ML-r2SCAN+rVV10 gives amorphous Al68Y19La13 oxide (remark: a learned potential made the glass) a mean coordination of the cations of 5.15.

ML-r2SCAN+rVV10 predicts that Zr0.37Ta0.36Ti0.27O2.18 glass (remark: a learned potential made the glass) has a mean coordination of the cations of 6.01.